# Output of a DFT surrogate for materials that may not exist

[ML-r2SCAN+U] TiO(SO3) [I-4]: bulk modulus B0 = 28.2 GPa
[ML-r2SCAN+rVV10] Sr2LaCoNi2 [P312], Ni and Sr on each other's sites, charge: 0: antisite pair formation energy (nearby sites) = 3.15 eV
[ML-r2SCAN] Cu8Ir8O27 [Pm]: predicted Eg = 0.00 eV
[ML-evGW0] Li1 O8 Ta3 [Immm]: predicted Eg = 4.91 eV
[ML-HSE06 with spin–orbit coupling] In0.4375Al0.5625As/MgS on InP(110) (remark: this method failed a lab check): barrier height for electrons going from the first layer to the second layer = 0.35 eV
[ML-r2SCAN+rVV10 with HSE06 band edges] TaC(100)/PtSe2 monolayer junction (remark: this method failed a lab check): n-type SBH = 0.58 eV
[ML-r2SCAN] Mg5 Pt6 Zn1 [Pnnm]: predicted Eg = 0.00 eV
[ML-HSE06] In3Ir5S12 [Cc]: clamped-ion dielectric permittivity ε(∞) = 10.4
[ML-r2SCAN+rVV10] melt-quenched amorphous Al0.46Si0.36Sc0.18O1.68 (remark: a learned potential made the glass): density (d) = 2.91 g cm⁻³
[ML-r2SCAN] TiVSbP2O12 [P21/c] (remark: without LO-TO splitting): maximum zone-center phonon frequency (no LO-TO splitting) = 1181 1/cm
[ML-HSE06 with spin–orbit coupling] Hg0.3125Cd0.6875S/Hg0.3125Mg0.6875S0.5Se0.5 on InP(110) (remark: this method failed a lab check): barrier height for electrons going from the first layer to the second layer = 0.59 eV
[ML-r2SCAN+rVV10] Cd1 O2 Rb2 (110) surface [I4/mmm]: specific surface energy = 0.33 J/m^2